Estimates, from a fitted model

In what follows, the ML-estimated resistivity of YbW6Se8 is taken as 450 μΩ·cm.